Estimates for ideal, clean interfaces

[ML-estimated r2SCAN+rVV10] MnO₂ (100) [P4₂/mnm] on top of LiI (100) [Fm-3m]: work of interfacial separation = 0.62 J/m2
[ML-estimated r2SCAN+rVV10] ScB₁₂ (111) [Fm-3m] on top of TiGa₃ (001) [I4/mmm]: work of interfacial separation = 4.69 J/m2
[ML-estimated r2SCAN+rVV10] I41/amd Mo2N(001) on C2/m TiO(20-1): work of interfacial separation = 3.74 J/m2
[ML-estimated r2SCAN+rVV10] ThNi₂ (0001) [P6/mmm] on top of SrTiO₃ (110) [Pm-3m] (remark: this method failed a lab check: work of separation): work of interfacial separation = 1.82 J/m2
[ML-estimated r2SCAN+rVV10] Pm-3m ZrRu(100) on Fd-3m YIr2(100): work of interfacial separation = 4.6 J/m2
[ML-estimated r2SCAN+rVV10] CaF₂ (110) [Fm-3m] on top of KMgF₃ (110) [Pm-3m]: work of interfacial separation = 0.78 J/m2
[ML-estimated r2SCAN+rVV10] SrS (100) [Fm-3m] on top of Ga₄GeO₈ (20-1) [C2/m]: work of interfacial separation = 0.53 J/m2
[ML-estimated r2SCAN+rVV10] ZrB₁₂ (100) [Fm-3m] on top of ScN (100) [Fm-3m] (remark: this method failed a lab check: work of separation): work of interfacial separation = 3.02 J/m2